To the reader: each result here is what a machine-learned model estimates the named functional would give, not a calculation or measurement. Some random noise has been added.

Within the estimated HSE06 approximation, the defect-pair binding energy for a pair of adjacent defects in SiGe comprising substitutional Nb on the Ge site and S on the Ge sublattice (remark: all defects neutral) takes the value 1.5 eV.
With exchange and correlation described by estimated r2SCAN, the segregation energy (best interface site versus semiconductor bulk, negative values favour pile-up) for an extra Ru atom between lattice sites where SrGe (relaxed from COD 2311053) meets Si(110) (remark: an idealized interface) is -2.5 eV.
The table lists the estimated r2SCAN interface segregation energy for a single N atom replacing Si at the buried interface of YGe (CrB type)-covered Si(111) (remark: an idealized interface) as -3.0 eV.
The estimated r2SCAN result for the minimum segregation energy (interface minus semiconductor interior, at the most favourable site) of Ga substituting for Si at the plane of contact between amorphous Ta0.7Ga0.3O2.2 and Si(001) (remark: an idealized interface; a learned potential made the glass) is -0.03 eV.
For reference, the estimated r2SCAN interfacial segregation energy (energy at the preferred interface site, taking the semiconductor interior as zero) for interstitial Mn where La5Si3 (relaxed from COD 1531377) meets Si(001) (remark: an idealized interface) is -1.87 eV.
The value we adopt for the estimated r2SCAN+rVV10 film-substrate work of separation (including relaxation, with the impurity remaining on the surface where it is more stable) of Au(111) in contact with K-ended KMgF3(001) (cubic perovskite structure) across an interface containing 5.3e14 atoms/cm² of O (remark: this method failed a lab check: a work of adhesion's change between two substrates) is 0.30 J/m2.
For the Na interstitial immediately neighbouring the N_i defect in germanium, the association energy (energy released on pairing, with all species neutral) at the estimated HSE06 level of theory is about 1.5 eV.
Estimated r2SCAN+rVV10 puts the interfacial work of separation (both surfaces relaxed, impurity retained by the one that binds it more strongly) for Ag(111)/MnP-type NiGe(111) with an amount of C equivalent to 0.55 ML between film and substrate (remark: this method has passed no lab check, and failed one on pairs that react) at 1.4 J/m2.
Modelling the Hf5Ge3/Si(110) heterointerface hosting interstitial Ag (remark: an idealized interface) with estimated r2SCAN, one finds that the segregation energy (best interface site versus semiconductor bulk, negative values favour pile-up) is about -2.9 eV.
